Learned estimates of DFT results for real and hypothetical materials (not calculations):

[ML-r²SCAN+U] Mn3As2P2HO15 [No. 221]: spacing between the uppermost valence band and the next one of like spin = 0.00 eV